Ba₆S₄Se (Cmcm) / ML-r²SCAN+rVV10 / shear modulus: 19 GPa
Fd3̄m LuIr₂(110)/Pnma TiSi(001) / ML-r²SCAN+rVV10 (remark: this method failed a lab check) / work of separation: 4.2 J/m²